Estimates, from a fitted model

strontium zinc tantalate's room-temperature ML-estimated bulk modulus B is 110 GPa.